Surrogate-model predictions

F-43m InAs(110) on Fd-3m Mg2GeO4(110) by ML-estimated r²SCAN+rVV10 => work of separation 1.47 J/m²
orthorhombic TlAgTe(100) grown on rhombohedral Sr3P2O8(0001) by ML-estimated r²SCAN+rVV10 => work of separation 0.41 J/m²
R-3m Sb2Te3(0001) on Cmc21 Ag5SbS4(110) by ML-estimated r²SCAN+rVV10 => work of separation 0.3 J/m²
rock-salt terbium arsenide (100) grown on tetragonal BaNb4O6(001) by ML-estimated r²SCAN+rVV10 => work of separation 1.8 J/m²